compound, functional, remark, barrier height Φ_Bn [eV]
monolayer MoTe2 on Zr(0001), ML-r2SCAN+rVV10 with HSE06 band edges, this method failed a lab check, 0.58
PdTe2/monolayer PtSe2 junction, ML-r2SCAN+rVV10 with HSE06 band edges, this method failed a lab check, 0.75
Al(111)/monolayer GaS junction, ML-r2SCAN+rVV10 with HSE06 band edges, this method failed a lab check, 0.62
RuAl(110)/monolayer WSe2 junction, ML-r2SCAN+rVV10 with HSE06 band edges, this method failed a lab check, 0.86
Td-MoTe2/monolayer InSe junction, ML-r2SCAN+rVV10 with HSE06 band edges, this method failed a lab check, 0.73
Ti2CCl2/monolayer PbI2 junction, ML-r2SCAN+rVV10 with HSE06 band edges, this method failed a lab check, 0.56
monolayer Sb2Te3 on IrTe2, ML-r2SCAN+rVV10 with HSE06 band edges, this method failed a lab check, 0.23
TiTe2/monolayer SnO junction, ML-r2SCAN+rVV10 with HSE06 band edges, this method failed a lab check, 2.67
monolayer HfS2 on Td-WTe2, ML-r2SCAN+rVV10 with HSE06 band edges, this method failed a lab check, 0.24
monolayer MoSSe (Se side down) on Cu3Au(111), ML-r2SCAN+rVV10 with HSE06 band edges, this method failed a lab check, 0.76
monolayer WSe2 on Td-MoTe2, ML-r2SCAN+rVV10 with HSE06 band edges, this method failed a lab check, 1.21
NbSe2/monolayer MoSSe (Se side down) junction, ML-r2SCAN+rVV10 with HSE06 band edges, this method failed a lab check, 1.73
VN(100)/monolayer PtSe2 junction, ML-r2SCAN+rVV10 with HSE06 band edges, this method failed a lab check, 0.52
Y(0001)/monolayer ZrS3 junction, ML-r2SCAN+rVV10 with HSE06 band edges, this method failed a lab check, -0.05
In(001)/monolayer SnO junction, ML-r2SCAN+rVV10 with HSE06 band edges, this method failed a lab check, 1.67
Ga(010)/monolayer Bi2Se3 junction, ML-r2SCAN+rVV10 with HSE06 band edges, this method failed a lab check, -0.79